Estimated by a model fitted to DFT

Crystal, Space group, System, Functional, Result
HfO2, Pca21, O_Hf-W_Hf complex, estimated HSE06, defect-pair binding energy for O_Hf(-3) + W_Hf(0) → O_Hf–W_Hf(-3) 1.02 eV
c-Si, -, Pd_Si-Pt_Si complex, estimated HSE06, stabilization energy of the pair in Pd_Si(0) + Pt_Si(0) → Pd_Si–Pt_Si(0) 1.22 eV